Surrogate-model predictions

- Imma BaAg<sub>2</sub>(121) on top of P-6m2 tungsten mononitride (0001): ML-estimated r2SCAN+rVV10 work of separation 2.79 J/m²
- Cu<sub>3</sub>Au(111)/tantalum carbide (110) stack: ML-estimated r2SCAN+rVV10 (remark: this method has passed no lab check, and failed one on pairs that react) work of separation 3.62 J/m²
- Fddd TiGe2(010) on Pm-3m NdB6(111): ML-estimated r2SCAN+rVV10 work of separation 1.61 J/m²
- P4/nmm Ta<sub>2</sub>Se(001) on top of I4/mcm pentatungsten trisilicide (100): ML-estimated r2SCAN+rVV10 work of separation 1.23 J/m²
- Cmcm indium(I) iodide (111) on top of I4/mmm lanthanum oxytelluride (102): ML-estimated r2SCAN+rVV10 work of separation 0.56 J/m²
- P6/mmm YCu<sub>5</sub>(0001) on top of P6<sub>3</sub>/mmc Ti<sub>2</sub>GaN(0001): ML-estimated r2SCAN+rVV10 work of separation 4.37 J/m²
- P6/mmm yttrium disilicide (10-10) on top of I4/mmm K<sub>2</sub>MgH<sub>4</sub>(001): ML-estimated r2SCAN+rVV10 (remark: this method failed a lab check: work of separation) work of separation 0.38 J/m²
- Im-3m niobium(110) on top of Pnma dicalcium stannide (100): ML-estimated r2SCAN+rVV10 (remark: this method failed a lab check: work of separation) work of separation 1.46 J/m²